Rough figures, taken from calculations and perturbed at random

When a vacancy–silicon defect pair (v_N–Si_Al) in wurtzite aluminium nitride (space group P63mc, hexagonal) is calculated with approximate HSE (remark: Si_Al–v_N(-4) may not be converged), the transition level above valence band (-3/-4) is 5.06 eV.